formula, theory, remark, Ec(In0.1875Al0.75Ga0.0625As0.8125Sb0.1875) - Ec(In0.25Ga0.75As) [eV]
Ga0.75In0.25As/In0.1875Al0.75Ga0.0625As0.8125Sb0.1875 interface grown on AlP(001), ML-HSE06 with spin–orbit coupling, this method failed a lab check, -0.10